Task: estimate the ML-r2SCAN result for BiNbO4 (space group No. 146).
Answer: average lattice thermal conductivity κ_L at room temperature without isotope scattering (Boltzmann transport equation, r2SCAN) 1.77 W m⁻¹ K⁻¹